These calculated values have been blurred a little, so none is exact

Calculations on N on O's site next to Zn on Al's site in alpha-Al2O3 (space group R-3c) with approximate HSE06 yield a thermodynamic charge transition level (-1/-2) from the valence band of 3.63 eV.